Wherever a method is named below, the value is a machine-learned estimate of what it would give, not a calculation or measurement. Some random noise has been added.

At the surrogate HSE06 level, the neutral-pair binding energy (positive when the pair is more stable than its separate neutral parts) for the first-neighbour pair formed by the Ni_Sc substitutional defect and one Cl atom in place of a host O atom in Sc2O3 (Ia-3) is about 2.2 eV.
Note that the surrogate HSE06 defect-pair binding energy for Ti at a site normally held by Zr next to a single Au atom replacing Zr in ZrO2 (remark: all defects neutral) is 0.36 eV.
The surrogate HSE06 value of the binding energy (separated minus paired, all defects neutral) for one Au atom adsorbed on the sheet with a single Sc adatom as its nearest neighbour in monolayer WSe2 is 3.7 eV.
Note on an interstitial Sc atom next to Se on the O sublattice in rutile TiO2: defect binding energy (pair and separate parts all uncharged, positive means bound) with surrogate HSE06 is -0.1 eV.
The surrogate HSE06 pairing energy (isolated neutral defects minus neutral pair, positive if bound) for Cr at an interstitial site and Te at a site normally held by S side by side in MoS2 (P63/mmc) is about -0.1 eV.
The surrogate HSE06 data give the binding energy (neutral pair relative to its separate neutral parts, positive if bound) for P on the O sublattice in the first coordination shell of Sb on the O sublattice in La2O3 as about 0.8 eV.
Surrogate HSE06 binding energy (energy released when two neutral defects form a neutral pair) for one Co atom in an interstitial position adjacent to an interstitial N atom in Al2O3 (C2/m): about 5.2 eV.
Going by surrogate HSE06, the pair binding energy (neutral charge states, negative if unbound) for the nearest-neighbour configuration of interstitial S and Au at a site normally held by Ti in rutile TiO2 should be about 1.68 eV.
According to surrogate HSE06, the binding energy (drop in energy from two distant neutral defects to one neutral pair) for S occupying one O site and the Li_i defect on neighbouring sites in In2O3 equals -0.35 eV.
For the defect-pair binding energy (all species neutral, positive for attraction) for a defect pair in BN (F-43m) with the Zn-on-B substitution next to Ni at a site normally held by B, the surrogate HSE06 value is 0.0 eV.
Surrogate HSE06 | the nearest-neighbour pair of Br at a site normally held by Se and a single H atom replacing Se in WSe2 (P63/mmc) | complex binding energy (sum of the two neutral formation energies minus that of the neutral pair) | 0.84 eV
Entry for one N atom in place of a host Se atom next to Ga on the Zn sublattice in zinc-blende ZnSe: surrogate HSE06 binding energy (neutral pair relative to its separate neutral parts, positive if bound) = 3.29 eV.
